Surrogate-model predictions

We ran ML-r²SCAN+rVV10 on a film of C2/m BaBiO3(111) on P213 FeSi(110) and found that its separation work is 2.74 J m-2.
We ran ML-r²SCAN+rVV10 on Fm-3m Ag(110) on F-43m TmNiSb(110) (remark: this method failed a lab check: work of separation) and found that its separation work is 1.82 J m-2.
When a film of I4/mcm Co2B(101) on Cmcm VB(010) is calculated with ML-r²SCAN+rVV10, the separation work is 4.97 J m-2.
When Fd-3m LaRu2(100) on P63/mmc PtSb(10-10) is calculated with ML-r²SCAN+rVV10, the separation work is 2.57 J m-2.
We ran ML-r²SCAN+rVV10 on a film of I4/mmm Mn2Au(001) on I4/mmm NbGa3(112) and found that its separation work is 2.91 J m-2.
We ran ML-r²SCAN+rVV10 on Ru(0001) in contact with Mo2C(101) (remark: this method has passed no lab check, and failed one on pairs that react) and found that its ideal work of separation (W_sep) is 4.56 J m-2.
When Fm-3m ZrB12(110) on P-4m2 HgCdTe2(112) [zincblende (110)] is calculated with ML-r²SCAN+rVV10 (remark: this method failed a lab check: work of separation), the separation work is 1.41 J m-2.
We ran ML-r²SCAN+rVV10 on a film of Fm-3m CoSi2(111) on P63/mmc Lu(10-11) and found that its separation work is 3.82 J m-2.
We ran ML-r²SCAN+rVV10 on a film of I4/mcm Zr2Ni(110) on P63/mmc Ti2GaC(0001) and found that its separation work is 3.88 J m-2.
We ran ML-r²SCAN+rVV10 on Sr(001) on Pd2Si(10−11) (Fe2P structure) (remark: this method has passed no lab check, and failed one on pairs that react) and found that its ideal work of separation (W_sep) is 2.04 J m-2.
When a film of P6/mmm TaB2(10-12) on R-3m Bi2Te3(0001) is calculated with ML-r²SCAN+rVV10 (remark: this method failed a lab check: work of separation), the separation work is 1.59 J m-2.
We ran ML-r²SCAN+rVV10 on a film of Fm-3m Ir(111) on Fm-3m Au(110) and found that its separation work is 3.11 J m-2.